Wherever a method is named below, the value is a machine-learned estimate of what it would give, not a calculation or measurement. Some random noise has been added.

The surrogate r2SCAN data give the dopant segregation energy for one Zn atom in place of a host Si atom at the interface that SiGe(110) forms with Hf2Au (remark: an idealized interface) as about -1.57 eV.
For interstitial Mo at the interface of Hf5Si3 on Ge(111) (remark: an idealized interface), the bulk-to-interface segregation energy at the surrogate r2SCAN level of theory is -2.5 eV.
The surrogate r2SCAN result for the energy of segregation (dopant at the optimal interface site minus dopant in the semiconductor) of the vanadium interstitial at the junction of PtSn and Si(111) (remark: an idealized interface) is -1.75 eV.
When Zn at an interstitial site at the interface between Re (hcp) and Si(110) (remark: an idealized interface) is treated with surrogate r2SCAN, the dopant segregation energy (best interface site relative to the semiconductor interior, negative if the interface is preferred) is about -2.2 eV.
The value we adopt for the surrogate r2SCAN segregation energy (negative when the best interface site is more stable than a site inside the semiconductor) of interstitial Cu at the buried interface of HfC (rock salt)-covered SiGe(001) (remark: an idealized interface) is -1.62 eV.
System: interstitial Pd at the junction of ErSi and SiGe(001) (remark: an idealized interface); functional: surrogate r2SCAN; interfacial segregation energy (energy at the preferred interface site, taking the semiconductor interior as zero): -2.5 eV.
In surrogate r2SCAN, the solute segregation energy (energy with the dopant at its preferred interface site less that with it in the semiconductor) associated with a substitutional In atom at the boundary between SiGe(001) and a film of V5Si3 (remark: an idealized interface) is about -0.6 eV.
For Ga on a host lattice site at the interface of ZrSi2 (C49) on SiGe(001) (remark: an idealized interface), the bulk-to-interface transfer energy (dopant energy at the best interface site minus that in the semiconductor) at the surrogate r2SCAN level of theory is -0.7 eV.
In this work, the dopant segregation energy (positive if the dopant prefers the semiconductor interior to every interface site) for Tl on Ge(001) with the Pt_i defect at the interface (remark: an idealized interface) at the surrogate r2SCAN level is about -1.8 eV.
If surrogate r2SCAN is used for a substitutional Bi atom at the Si(110) face beneath a layer of Y (remark: an idealized interface), the resulting segregation energy (energy change on moving the dopant from inside the semiconductor to its most stable interface site) is -1.5 eV.
The entry for interstitial Al at the buried interface of Ca5Ge3-covered SiGe(001) (remark: an idealized interface) records the surrogate r2SCAN interfacial segregation energy (energy at the preferred interface site, taking the semiconductor interior as zero) as -1.5 eV.
If you need the bulk-to-interface segregation energy for Cl at an interstitial site placed at the Ta2B-on-Si(001) interface (remark: an idealized interface), surrogate r2SCAN gives about -2.4 eV.
With the surrogate r2SCAN functional, the segregation energy (final minus initial energy as the dopant leaves the semiconductor interior for the best interface site) for substitutional Sb at the buried interface of Ni3Sn4-covered Si(001) (remark: an idealized interface) works out to -1.3 eV.
Result for an extra Cr atom between lattice sites at the Si(001) face beneath a layer of HfIr3 (remark: an idealized interface), surrogate r2SCAN level, segregation energy (negative when the best interface site is more stable than a site inside the semiconductor): -0.8 eV.
In the surrogate r2SCAN description of the Lu3Si5/Si(111) heterointerface hosting Sb on a host lattice site (remark: an idealized interface), the bulk-to-interface segregation energy is -1.06 eV.
For the VGe2 (CrSi2 type)/SiGe(110) heterointerface hosting W at an interstitial site (remark: an idealized interface), we find the surrogate r2SCAN bulk-to-interface transfer energy (dopant energy at the best interface site minus that in the semiconductor) to be about -2.65 eV.
In surrogate r2SCAN, the segregation energy per atom (most stable interface position minus a position inside the semiconductor) associated with one H atom in an interstitial position at the interface of PdGe (MnP type) on Ge(111) (remark: an idealized interface) is -1.8 eV.
